Compound, Space group, Theory, ΔE to next VB (same spin) [eV]
triclinic TiCr2NiO6, No. 1, ML-r2SCAN+U, 0.07
triclinic MoMnCa2O6, No. 1, ML-r2SCAN+U, 0.53
tetragonal PuNaF4, No. 88, ML-r²SCAN, 0.01
orthorhombic FeNi6O7, No. 38, ML-r2SCAN+U, 0.57
Mn2TeO6, Pbcm, ML-r2SCAN+U, 0.03
SrCa2MnCl8, P2/m, ML-r2SCAN+U+rVV10, 0.05
FeNp3O10, Pmc21, ML-r²SCAN, 0.01
triclinic SnMnK2Br6, No. 2, ML-r2SCAN+U+rVV10, 0.31